Surrogate-model predictions for real and hypothetical materials (not calculations)

ML-DFT-r2SCAN predicts that glassy Se-Si-Te (32 at.% Si and 6 at.% Te, balance Se) (remark: a learned potential made the glass) has a static dielectric constant of 6.07.
ML-r2SCAN with HSE06 band edges predicts that a substitutional Fe impurity at the Sn site (Fe_{Sn}) in ZnSnO3 (R-3) (in the growth that favours it most) (remark: further charges may be stable) has an E_form (E_F at midgap) of 0.84 eV.
ML-r2SCAN+rVV10 gives PdAlP2S6 (C2) (at 300 K) a lattice thermal conductivity κ_l in the absence of isotopic disorder of 3.5 W/mK.
ML-r2SCAN+rVV10 predicts that Na(110) on Sn-ended SrSnO3(010) (orthorhombic perovskite structure) (remark: this method failed a lab check) has a W_sep of 1.76 J/m².
ML-DFT-r2SCAN gives SrMnCoAs2(110) surface (P-1) (from the bulk band edges) an ionization energy of 3.52 eV.
ML-r2SCAN+rVV10 predicts that amorphous Ba52Y26Nb22 oxide (remark: a learned potential made the glass) has a volumetric mass density of 5.17 g/cm^3.
ML-r2SCAN+rVV10 predicts that a RbPrSe2 (10-14)/monoclinic Ga2O3 (100) stack (remark: this method failed a lab check) has a W_sep of 0.56 J/m².
ML-HSE06 + SOC predicts that the In0.0625Al0.25Ga0.6875As0.125P0.875/InAlAs (In content 87.5%) heterojunction, pseudomorphic on GaAs(001) (remark: this method failed a lab check) has a conduction-band offset (In0.875Al0.125As minus In0.0625Al0.25Ga0.6875As0.125P0.875) of -0.53 eV.
ML-r2SCAN+rVV10 with HSE06 band edges gives a Sc self-interstitial (Sc_{i}) in Sc5Cd2In3S10 (Cmcm) (remark: further charges may be stable) a (+1/0) thermodynamic transition level above the valence band edge of 1.10 eV.
ML-DFT-r2SCAN predicts that K6Na6InGaP6 (P4bm) has an effective mass (holes) of 1.89 m_0.
ML-r2SCAN+rVV10 gives SrAg2GeSe4(100) surface (I222) an ionization energy of 5.22 eV.
ML-r2SCAN+rVV10 predicts that glassy SiWAlON (18.6 at.% Si, 9.3 at.% W, 9.3 at.% Al, 30.1 at.% O and 32.6 at.% N) (remark: a learned potential made the glass) has a Young modulus of 153 GPa.
ML-DFT-HSE06 gives AgZnAlCl6 (P-31c) an electronic dielectric constant of 3.16.
ML-r2SCAN and HSE06 gives Sc13Gd3O24 (C2) a static k value of 15.8.
ML-DFT-r2SCAN predicts that RhIn3(111) surface (P4_2/mnm) has a r²SCAN adsorption energy of N of 0.64 eV.
ML-r2SCAN+U gives Sr3Cr2O8 (P1) (remark: without LO-TO splitting) a highest Γ-point phonon frequency of 875 cm⁻¹.